At the ML-r²SCAN+rVV10 level, SnSO4 (space group P-1) shows a C12 of 19 GPa.
According to ML-r²SCAN, Al3 Ni2 Y1 (space group P6/mmm) has a N(EF) of 0.411 per eV per atom.
According to ML-r²SCAN, Mg3 Pd2 Se8 (space group C2/m) has a width of the hyperbolic region of 0.001 eV.
At the ML-r²SCAN+U level, Co1 In2 Ir1 O8 (space group P-6m2) shows an E_form (SOC) of -1.12 eV per atom.